Estimated by a model fitted to DFT

Q: What does estimated DFT-r2SCAN give for interstitial W (W_i) diffusion in rutile GeO2 [P42/mnm, No. 136] (q = 0)?
A: The migration barrier is 1.8 eV.

Q: What does ML-DFT-HSE06 give for Ni on Ga's site next to interstitial Cu in β-Ga2O3 [C2/m] (remark: shallow levels aren't counted)?
A: The transition level below conduction band (+2/+1) is 3.55 eV.

Task: estimate the estimated DFT-HSE06 result for F on O's site next to interstitial Mn in monoclinic HfO2 [P21/c].
Answer: binding energy (positive if they attract) (F_O(+1) + Mn_i(+4) → F_O–Mn_i(+5)) -0.82 eV

Task: estimate the surrogate DFT-HSE06 result for a substitutional Sc impurity at the Sr site next to a substitutional Re impurity at the Sr site in antiferrodistortive SrTiO3 (remark: shallow levels aren't counted).
Answer: transition level above valence band (+2/+1) 3.02 eV

Task: estimate the estimated DFT-HSE06 result for a substitutional Fe impurity at the Ga site next to a substitutional Cl impurity at the P site in cubic GaP.
Answer: binding energy (positive if they attract) (Cl_P(+1) + Fe_Ga(-1) → Cl_P–Fe_Ga(0)) 1 eV

Task: estimate the estimated DFT-HSE06 result for Al on Si's site next to Zn on Si's site in zinc-blende SiGe [F-43m] (an ordered alloy) (remark: shallow levels aren't counted).
Answer: transition level above valence band (-1/-2) 0.34 eV

Task: estimate the ML-estimated DFT-HSE06 result for a substitutional Zn impurity at the Ce site next to a substitutional N impurity at the O site in fluorite CeO2 (remark: shallow levels aren't counted).
Answer: transition level above valence band (+3/+2) 1.64 eV

Task: estimate the surrogate DFT-r2SCAN result for Te migration by the vacancy mechanism in ZnS [F-43m] (zinc-blende, on S's site, paired with a vacancy of S, charge +2).
Answer: migration barrier 2.07 eV

Task: estimate the surrogate DFT-HSE06 result for a vacant O site next to a substitutional Na impurity at the Hf site in ordered Hf0.5Zr0.5O2 [Pc, No. 7] (ordered alloy phase).
Answer: binding energy (positive if they attract) (Fermi level at mid-gap) 2.08 eV

Q: What does ML-predicted DFT-HSE06 give for the H interstitial next to a substitutional Zr impurity at the B site in h-BN [P63/mmc, No. 194] (remark: shallow levels aren't counted)?
A: The transition level above valence band (0/-1) is 5.34 eV.

Q: What does ML-estimated DFT-HSE06 give for a substitutional W impurity at the Ga site next to a substitutional Ge impurity at the Zn site in InGaZnO4 (indium gallium zinc oxide) [P2/m, No. 10] (ordered alloy phase)?
A: The binding energy (positive if they attract) (Ge_Zn(+2) + W_Ga(+2) → Ge_Zn–W_Ga(+4)) is -1.19 eV.

Task: estimate the ML-DFT-HSE06 result for a substitutional Ni impurity at the In site next to a substitutional Ga impurity at the In site in c-In2O3.
Answer: binding energy (positive if they attract) (Ga_In(+1) + Ni_In(+1) → Ga_In–Ni_In(+2)) 0.15 eV

Q: What does ML-estimated DFT-HSE06 give for Mg on Si's site next to Sc on Si's site in α-quartz SiO2 [P3221]?
A: The binding energy (positive if they attract) (Mg_Si(0) + Sc_Si(0) → Mg_Si–Sc_Si(0)) is 2.72 eV.

Q: What does ML-predicted DFT-r2SCAN give for Cr migration by the interstitial mechanism in BeO [P63mc] (wurtzite, charge 0)?
A: The migration barrier is 1.14 eV.

Q: What does estimated DFT-HSE06 give for a substitutional Si impurity at the Sn site next to a substitutional Fe impurity at the Sn site in alpha-SnO?
A: The binding energy (positive if they attract) (Fe_Sn(0) + Si_Sn(0) → Fe_Sn–Si_Sn(0)) is 0.05 eV.

Task: estimate the ML-estimated DFT-HSE06 result for a substitutional Zn impurity at the Si site next to a substitutional La impurity at the Hf site in HfSiO4 [I41/amd, No. 141].
Answer: binding energy (positive if they attract) (La_Hf(-1) + Zn_Si(+1) → La_Hf–Zn_Si(0)) 0.69 eV